Properties predicted by machine learning for known or invented materials (not first-principles results).

| Formula | Symmetry | System | Method | Remark | Result |
|---|---|---|---|---|---|
| melt-quenched amorphous SiO2–MgO (96 mol% SiO2, 4 mol% MgO) | - | - | ML-r2SCAN meta-GGA | a learned potential made the glass | low-frequency dielectric constant 3.98 |
| R-3m Bi3Se4(0001)/I23 Bi12GeO20(110) stack | - | - | ML-r²SCAN+rVV10 with HSE06 band edges | this method failed a lab check | Schottky barrier to the conduction band 1.75 eV |
| Er2Zr2Si2CN6 | P21/c | - | ML-r2SCAN meta-GGA | - | electronic dielectric constant 7.85 |
| Pt5RhBa12 | #12 | - | ML-r²SCAN+rVV10 | - | intraband plasma frequency 2.18 eV |
| Ru3Cd/a-ZrO2 gate stack | - | - | ML-r2SCAN meta-GGA | a learned potential made the glass | unrelaxed work of separation 0.99 J/m2 |
| NiMg2 | #63 | - | ML-r2SCAN meta-GGA | without LO-TO splitting | highest Γ-point phonon frequency 321 1/cm |
| interface of InxAl1−xAs (x = 0.125) with AlAs1−xPx (x = 0.25) on a (001) Zn0.875Cd0.125Se substrate | - | - | ML-HSE06 + spin-orbit coupling | this method failed a lab check | conduction band lineup (AlAs0.75P0.25 measured from In0.125Al0.875As) -0.22 eV |
| F-43m GaP(110) on top of R3m MoS2(0001) | - | - | ML-r²SCAN+rVV10 | this method failed a lab check | ideal work of separation (W_sep) 0.26 J/m2 |
| Cu3Hf2Sb4 | #194 | - | ML-r2SCAN meta-GGA | - | G 39.2 GPa |
| amorphous Ge58Ta42 oxide | - | - | ML-r²SCAN+rVV10 | a learned potential made the glass | per-atom formation energy -2.31 eV/atom |
| interface of Al0.125Ga0.875As0.5625Sb0.4375 with In0.5625Ga0.4375As0.8125Sb0.1875 on a (001) GaAs substrate | - | - | ML-HSE06 + spin-orbit coupling | this method failed a lab check | conduction band lineup (In0.5625Ga0.4375As0.8125Sb0.1875 measured from Al0.125Ga0.875As0.5625Sb0.4375) -0.59 eV |
| R-3m RbTbS2(10-14)/P21/m TiS3(001) junction | - | - | ML-r²SCAN+rVV10 with HSE06 band edges | 4f levels left out | valence band lineup (RbTbS2 measured from TiS3) 0.41 eV |
| Hf2SeN2 | #139 | (001) facet, from the bulk band edges | ML-r2SCAN meta-GGA | - | valence band maximum below the vacuum level 6.42 eV |
| R-3c InF3(10-14)/P-3m1 CaMg2Sb2(0001) junction | - | - | ML-r²SCAN+rVV10 with HSE06 band edges | - | valence band lineup (InF3 measured from CaMg2Sb2) -6.00 eV |
| melt-quenched amorphous Ga21Ge29Te15Se35 (at.%) | - | - | ML-r²SCAN+D3 | a learned potential made the glass | ΔE_form -0.24 eV/atom |
| Pa3CeN4 | #123 | (201) facet | ML-r²SCAN+rVV10 | - | electron work function 2.53 eV |
| Tl3Mn2H2Cl5 | Immm | - | ML-r²SCAN+rVV10, without spin-orbit coupling, averaged at 300 K, over all directions | - | average hole effective mass 2.59 m0 |
| Zn0.125Cd0.875Se/In0.75Al0.25As0.125P0.875 on InP(001) | - | - | ML-HSE06 + spin-orbit coupling | this method failed a lab check | valence band lineup (Zn0.125Cd0.875Se measured from In0.75Al0.25As0.125P0.875) -0.28 eV |
| CdZn3La2SrSe8 | #227 | - | ML-r²SCAN+rVV10 | - | mh* 1.18 m0 |
| Sn3Sr2O8 | #12 | - | ML-r2SCAN meta-GGA | - | electron effective mass m* 0.36 m0 |
| amorphous C91Al9 oxide | - | - | ML-r²SCAN with HSE06's shift | a learned potential made the glass; this method failed a lab check | estimated Tauc bandgap Eg 6.60 eV |
| Ir2S3 | Pbcn | As on S's site | ML-HSE06 hybrid DFT | further charges may be stable | (−/0) level relative to the valence band maximum 0.02 eV |
| CoFe25CaSi5 | #160 | - | ML-r2SCAN meta-GGA | - | estimated energy band gap 0.00 eV |
| TiRhMnTe4 | #146 | - | ML-r2SCAN meta-GGA | - | G 30.1 GPa |
| GaLaO3 | #62 | - | ML-r2SCAN meta-GGA | - | electronic dielectric constant 4.58 |
| Pm-3m ZrRh3(110) on top of C2/m TaAs2(20-1) | - | - | ML-r²SCAN+rVV10 | this method failed a lab check | ideal work of separation (W_sep) 3.65 J/m2 |
| Cu(001) on Ga2O3(100) (β-gallia structure) | - | - | ML-r²SCAN+rVV10 with HSE06 band edges | - | Schottky barrier to the conduction band 0.43 eV |
| BiAgMg | #216 | (110) facet | ML-r²SCAN+rVV10 | - | electron work function 4.15 eV |
| Cr2MgCaO6 | #31 | - | ML-r²SCAN+rVV10 | - | bulk modulus 203 GPa |
| melt-quenched amorphous (SrO)0.588(SiO2)0.381(B2O3)0.031 | - | - | ML-r2SCAN meta-GGA | a learned potential made the glass | low-frequency dielectric constant 10.0 |
| amorphous Si61B29Zr10 oxide | - | - | ML-r²SCAN+rVV10 | a learned potential made the glass | tensile modulus 51.8 GPa |
| monolayer BiOBr on Al(110) | - | - | ML-r²SCAN+rVV10 | - | unrelaxed work of separation W_sep 0.31 J/m2 |